# Properties predicted by machine learning for known or invented materials

We ran ML-HSE06 hybrid DFT on the point defect Ge_{F} in barium fluoride (BaF₂) [Fm3̄m, #225] (remark: further charges may be stable) and found that its E(1+/0) - E_VBM is 4.35 eV.

We ran ML-HSE06 hybrid DFT on the point defect Al_{Mg} in Ag₂MgSnS₄ (silver magnesium tin sulfide) [I4̄, #82] (remark: further charges may be stable) and found that its E(1+/0) - E_VBM is 1.91 eV.

We ran ML-r2SCAN with HSE06 band edges on the point defect Sn_{In} in InAlP₂ (indium aluminum phosphide) [P4/m, #83] (remark: further charges may be stable) and found that its E(1+/0) - E_VBM is 1.88 eV.

When the point defect Pt_{Cu} in KCuS (potassium copper sulfide) [Pnma, #62] is calculated with ML-HSE06 hybrid DFT (remark: further charges may be stable), the E(1+/0) - E_VBM is 0.68 eV.

We ran ML-HSE06 hybrid DFT on the point defect Hᵢ in Cu₂GeHgS₂Te₂ [Pnnm, #58] (remark: further charges may be stable) and found that its E(1+/0) - E_VBM is 0.74 eV.

We ran ML-HSE06 hybrid DFT on the point defect Hᵢ in O₂₈S₈SiSr₂ [P1, #1] (remark: further charges may be stable) and found that its E(1+/0) - E_VBM is 3.64 eV.

We ran ML-HSE06 hybrid DFT on the point defect Fe_{Zr} in PZT 50/50 (Pb₂ZrTiO₆) [R3m, #160] (remark: further charges may be stable) and found that its E(1+/0) - E_VBM is 0.47 eV.

We ran ML-r2SCAN with HSE06 band edges on the point defect Cl_{O} in O₁₁Se₂V₂ [C2/c, #15] (remark: further charges may be stable) and found that its E(1+/0) - E_VBM is 2.33 eV.

When interstitial Na in NaPrS2 [Fd-3m] is calculated with ML-HSE06 hybrid DFT (remark: further charges may be stable; 4f levels left out), the E(1+/0) - E_VBM is 2.81 eV.

We ran ML-HSE06 hybrid DFT on the point defect Sr_{Ca} in BaCaO₂ (barium calcium oxide) [Pnma, #62] (remark: further charges may be stable) and found that its E(1+/0) - E_VBM is 0.33 eV.

When V on Sn's site in SnF4 [I4/mmm] is calculated with ML-HSE06 hybrid DFT (remark: further charges may be stable), the E(1+/0) - E_VBM is 2.23 eV.

We ran ML-HSE06 hybrid DFT on the point defect O_{P} in SrCaP₂ (strontium calcium phosphide) [P6̄2m, #189] (remark: further charges may be stable) and found that its E(1+/0) - E_VBM is 0.15 eV.

When Ge vacancy in GeIrSe [P21] is calculated with ML-r2SCAN with HSE06 band edges (remark: further charges may be stable), the E(1+/0) - E_VBM is 0.43 eV.

We ran ML-DD-RSH-CAM on the point defect S_{Cu} in copper germanium sulfide (Cu₂GeS₃) [Fdd2, #43] (remark: further charges may be stable) and found that its E(1+/0) - E_VBM is 0.63 eV.

We ran ML-r2SCAN with HSE06 band edges on the point defect Sᵢ in beryllium sulfide (BeS) [F4̄3m, #216] (remark: further charges may be stable) and found that its E(1+/0) - E_VBM is 0.81 eV.

We ran ML-r2SCAN+rVV10 with HSE06 band edges on As on S's site in InSiS3 [C2/m] (remark: further charges may be stable) and found that its E(1+/0) - E_VBM is 0.66 eV.